ML estimates.

ML-r2SCAN run on WC on H-terminated diamond(100) finished: interface energy = 4.05 J/m²
ML-r2SCAN run on FeMo–amorphous HfO₂ interface (remark: a learned potential made the glass) finished: unrelaxed work of separation = 2.77 J/m²
ML-r2SCAN+rVV10 run on Mo4SeS4O3 (space group Cm), (010) surface, from the bulk band edges finished: ionization energy = 5.35 eV
ML-r2SCAN run on Y2CuSn3 (space group Fmmm) finished: shear modulus = 32.0 GPa
ML-r2SCAN run on YNiSc (space group P6₃/mmc), Sc/Ni site exchange, charge: 0 finished: energy to exchange two nearby atoms = 1.76 eV
ML-r2SCAN run on Ta₃Ga (space group Pm3̄n), (2 1 0) surface finished: work function = 4.21 eV
ML-r2SCAN run on Y₃Fe₃P₄Pt₃Au₃ (space group P4/nmm) finished: bulk modulus = 136 GPa
ML-HSE06 run on AgBS₂ (space group I4̄2d), (1 0 2) surface, from the bulk band edges finished: ionization energy = 6.24 eV
ML-r2SCAN run on BiO(NO₃) (bismuthyl nitrate) (space group P2₁/m), (0 0 1) surface finished: ionization energy = 7.96 eV
ML-r2SCAN+rVV10 run on cubic SrTl(110) on a tetragonal CuGaS₂(101) substrate (remark: this method failed a lab check) finished: work of separation = 1.40 J/m²
an ML model of the study of a defect (r2SCAN+rVV10, against HSE06's band edges) run on zincblende magnesium telluride, interstitial C (remark: further charges may be stable) finished: defect's formation energy in mid-gap, under the growth that favours it = 5.24 eV
ML-r2SCAN run on Ti₄W₃Mn (space group P4/mmm) finished: shear modulus = 41.1 GPa
ML-r2SCAN run on LiDyO2 (space group R-3m), (01-15) surface (remark: 4f levels left out) finished: ionization energy = 4.87 eV
ML-r2SCAN with HSE06 band edges run on Cu₂HgGeS₄ (space group Pmn2₁), Li-for-Hg substitution (remark: further charges may be stable) finished: transition level above valence band (0/-1) = 0.04 eV
ML-r2SCAN run on SnFeC2 (space group Amm2), (100) surface finished: surface energy = 0.52 J/m2
ML-r2SCAN run on MgTiTeO₆ (space group P3̄1c), T/K = 300 finished: isotopically pure lattice thermal conductivity = 6.5 W/(m K)
ML-r2SCAN+rVV10 with HSE06 band edges run on CuPd(110) on CaTiO3(100) (orthorhombic perovskite structure) finished: electron barrier = 0.45 eV
ML-r2SCAN+rVV10 with HSE06 band edges run on monoclinic ZrTe₃(001) deposited on Ruddlesden-Popper Ca₃Ti₂O₇(100) (remark: this method failed a lab check) finished: electron barrier = 3.08 eV
ML-r2SCAN run on NiPd₂Ca (space group P4/mmm), (1 0 2) surface finished: work function = 3.41 eV
ML-r2SCAN run on TiRuP (space group P6̄2m), Ru/Ti site exchange, charge: 0 finished: energy to exchange two nearby atoms = 1.66 eV
an ML model of a dielectric-dependent hybrid+SOC run on CaSnO₃/PbSnO₃, pseudomorphic on Sr₀.₅Pb₀.₅TiO₃(001) (remark: this method failed a lab check) finished: hole barrier from the first layer into the second = -1.32 eV
ML-HSE06+D3 run on CuCd₂GaTe₄ (space group I4̄2m) finished: electronic permittivity = 8.3
ML-r2SCAN run on Ba₂HfIrO₆ (space group Fm3̄m) finished: plasma frequency = 1.97 eV
ML-HSE06 run on ordered ZnSn₀.₅Si₀.₅N₂ (space group Pmn2₁), C-for-N substitution (remark: further charges may be stable) finished: transition level above valence band (0/-1) = 1.27 eV